Task: estimate the ML-r2SCAN+rVV10 with HSE06 band edges result for cubic zinc telluride (110) grown on cubic germanium(111), fit 2.
Answer: valence-band edge of the film above that of the substrate -1.0 eV

Q: What does ML-r2SCAN+rVV10 with HSE06 band edges give for F-43m AlP(100) on C2/m BiSe2(100)?
A: The valence-band edge of the film above that of the substrate is -0.8 eV.

Q: What does ML-r2SCAN+rVV10 with HSE06 band edges give for trigonal Rb<sub>2</sub>PtC<sub>2</sub>(10-10) grown on cubic cesium chloride (110)?
A: The valence-band edge of the film above that of the substrate is 4.1 eV.

Q: What does ML-r2SCAN+rVV10 with HSE06 band edges give for orthorhombic yttrium scandate (100) grown on orthorhombic bismuth sulfide (100)?
A: The valence-band edge of the film above that of the substrate is -1.4 eV.

Task: estimate the ML-r2SCAN+rVV10 with HSE06 band edges result for gallium selenide (0001) (P6<sub>3</sub>/mmc) grown on hexagonal YCuO<sub>2</sub>(11-20).
Answer: valence-band edge of the film above that of the substrate -0.5 eV

Task: estimate the ML-r2SCAN+rVV10 with HSE06 band edges result for hexagonal beryllium oxide (10-10) grown on cubic boron arsenide (110).
Answer: valence-band edge of the film above that of the substrate -4.2 eV

Task: estimate the ML-r2SCAN+rVV10 with HSE06 band edges result for P4/nmm PbClF(001) on R-3m Bi2Te3(0001).
Answer: valence-band edge of the film above that of the substrate -2.7 eV

Task: estimate the ML-r2SCAN+rVV10 with HSE06 band edges result for Cmcm MgTi2O5(001) on P63mc CdSe(11-20).
Answer: valence-band edge of the film above that of the substrate -1.6 eV

Task: estimate the ML-r2SCAN+rVV10 with HSE06 band edges result for Im-3 IrSb3(110) on P63/mmc MoSe2(0001).
Answer: valence-band edge of the film above that of the substrate 1.0 eV

Q: What does ML-r2SCAN+rVV10 with HSE06 band edges give for Cc Cu2GeS3(010) on P2/c GdTaO4(001) (remark: 4f levels left out)?
A: The valence-band edge of the film above that of the substrate is 3.4 eV.

Task: estimate the ML-r2SCAN+rVV10 with HSE06 band edges result for rhombohedral Bi<sub>2</sub>Te<sub>2</sub>Se(0001) grown on rhombohedral aluminum fluoride (0001).
Answer: valence-band edge of the film above that of the substrate 7.0 eV

Q: What does ML-r2SCAN+rVV10 with HSE06 band edges give for hexagonal InGaO<sub>3</sub>(10-12) grown on rhombohedral La<sub>2</sub>GeI<sub>2</sub>(0001)?
A: The valence-band edge of the film above that of the substrate is -3.3 eV.